Surrogate-model predictions

estimated r²SCAN+rVV10 predicts that Fd-3m LiGa(100) on Im-3m Cs(100) has an ideal work of separation (W_sep) of 0.54 J/m².
estimated r²SCAN+rVV10 predicts that R-3c Fe2O3(0001) on R-3 SbI3(0001) has an ideal work of separation (W_sep) of 0.37 J/m².